Machine-learning estimates for materials that may not exist (not simulated directly).

formula; space group; method; result
ScAlSiO5; C2/c; ML-DFT (r2SCAN); ε_inf 3.39
Li5VSi2O8; C2; ML-DFT (r2SCAN); optical dielectric constant calculated with r2SCAN 3.08
SrHgMn(AsO4)2; P-1; ML-hybrid DFT (HSE06); ε_inf 3.30
La3ScO6; R-3; ML-hybrid DFT (HSE06); ε_inf 3.80
ScIn4B2As3O18; P1; ML-DFT (r2SCAN); ε_inf 3.79
Fr3GdBr6; P21/c; ML-hybrid DFT (HSE06); ε_inf 2.80
Fr2Mg3Se4; Ibam; ML-hybrid DFT (HSE06); ε_inf 4.05
Pb3Ta2O8; C2; ML-hybrid DFT (HSE06); ε_inf 5.11
Tl2ZrTeO6; C2/c; ML-DFT (r2SCAN); optical dielectric constant calculated with r2SCAN 5.23
ScO3; Aea2; ML-DFT (r2SCAN); ε_inf 3.90
Mg2ZnSi5Se8O; P21; ML-hybrid DFT (HSE06); ε_inf 5.59
Te2AsPS4; P1; ML-DFT (r2SCAN); optical dielectric constant calculated with r2SCAN 7.46
Li3InGa3CuHg4Te12; Pmm2; ML-DFT (r2SCAN); optical dielectric constant calculated with r2SCAN 9.5
Sr3LaNb3O12; R3; ML-DFT (r2SCAN); ε_inf 4.57
BaVSb2PO11; P-1; ML-DFT (r2SCAN); ε_inf 3.61
YCoTeO6; P-31c; ML-r2SCAN+U; ε_inf 4.29
K3LaBi2; Ibam; ML-DFT (r2SCAN); optical dielectric constant calculated with r2SCAN 6.73
Ba3Cu3Y4O12; P3m1; ML-hybrid DFT (HSE06); ε_inf 4.13
Sc3BO6; P-3m1; ML-DFT (r2SCAN); ε_inf 4.26
Ca3Pr4Sn6Te8O31; P1; ML-DFT (r2SCAN); optical dielectric constant calculated with r2SCAN 4.76
ScY3S6; P2_1/m; ML-hybrid DFT (HSE06); ε_inf 6.27
Ca(OH)2; P212121; ML-DFT (r2SCAN); ε_inf 2.71
CuMnIO6; P4_2nm; ML-r2SCANh; ε_inf 7.32
Si4PdS8O8; Cm; ML-hybrid DFT (HSE06); ε_inf 3.24